In place of calculations or measurements, all entries below give a machine-learned model's estimate of what the named method would yield. Some random noise has been added.

For the binding energy (positive if they attract) (between neutral defects) of a pair made of a H substitutional and a Ni interstitial in Ge (germanium), ML-HSE06 yields 2.7 eV.
The binding energy (positive if they attract) (between neutral defects) obtained with ML-HSE06 for substitutional Sn on the Ge site paired with Zr in an interstitial position (Sn_Ge–Zrᵢ) in zincblende Si₀.₅Ge₀.₅ (F-43m, cubic, atomically ordered alloy) is 0.1 eV.
For the Se2Zn2V cluster in diamond cubic Si (Fd-3m, No. 227), the ML-HSE06 total neutral-cluster binding energy is 9.3 eV.
If ML-HSE06 is used for H in an interstitial position complexed with a vanadium substitutional on Ge in zinc-blende Si0.5Ge0.5 (compositionally ordered alloy), the resulting pairing energy (positive = bound) for neutral defects is 1.8 eV.
We report the ML-HSE06 binding energy of the complex (neutral defects, positive if bound) for a complex of Na substituting for Si and F substituting for Ge in zincblende SiGe (chemically ordered alloy) as 3.68 eV.
Property: E_bind for neutral pair from neutral constituents (energy released on pairing); system: the Sc-Sn pair (Sc_i–Sn_Si) in diamond cubic Si (Fd-3m); ML-HSE06 value: 0.5 eV.
